formula	symmetry	case	method	result
CCo	P63mc	(10-10) surface	ML-BEEF-vdW, on RPBE's structures	ΔE_ads of O* (DFT, BEEF-vdW) -0.23 eV
As₃Li₅ (0001)	No. 166	-	ML-RPBE	DFT-RPBE CO adsorption energy -0.21 eV
P₂Ru₂Sn (112)	No. 139	-	ML-RPBE	H adsorption energy (RPBE) -0.21 eV
NbO₄Pr (100)	No. 205	-	ML-RPBE	H adsorption energy (RPBE) 1.13 eV